Learned estimates of DFT results for materials that may not exist (not simulated directly)

- Cd2TeSe [Cm], F on Se's site: ML-r²SCAN+rVV10 with HSE06 band edges (remark: further charges may be stable) transition level below conduction band (+1/0) 0.0 eV
- Mg₂FeP₂Se₂ [P2₁/c], Cs_{Se}: ML-r²SCAN with HSE06 band edges (remark: further charges may be stable) transition level below conduction band (+1/0) 0.8 eV
- silver indium oxide [I4̄2d], Agᵢ: ML-r²SCAN with HSE06 band edges (remark: further charges may be stable) transition level below conduction band (+1/0) 0.0 eV
- BaCa4P8 [C2/m], P vacancy: ML-HSE06 (remark: further charges may be stable) transition level below conduction band (+1/0) 0.0 eV
- zirconium trisulfide [Cmcm], N_{S}: ML-HSE06 (remark: further charges may be stable) transition level below conduction band (+1/0) 1.6 eV
- Nb₃Sb₂Te₅ [I4̄3m], Br_{Te}: ML-r²SCAN with HSE06 band edges (remark: further charges may be stable) transition level below conduction band (+1/0) 0.0 eV
- cadmium germanium arsenide [I4̄2d], Sn_{Ge}: ML-HSE06 (remark: further charges may be stable) transition level below conduction band (+1/0) 0.6 eV
- Mg5Te4S [Immm], interstitial Te: ML-r²SCAN with HSE06 band edges (remark: further charges may be stable) transition level below conduction band (+1/0) 1.4 eV
- CdBi₂O₆ [P3̄1m], Biᵢ: ML-HSE06 (remark: further charges may be stable) transition level below conduction band (+1/0) 0.0 eV
- GeS2 [P42/nmc], Cl on S's site: ML-r²SCAN+rVV10 with HSE06 band edges (remark: further charges may be stable) transition level below conduction band (+1/0) 0.9 eV
- SrMg₅Bi₄ [P3̄m1], Si_{Bi}: ML-HSE06 (remark: further charges may be stable) transition level below conduction band (+1/0) 0.7 eV
- zinc silicon phosphide [I4̄2d], Pd_{Si}: ML-DD-RSH-CAM (remark: further charges may be stable) transition level below conduction band (+1/0) 1.6 eV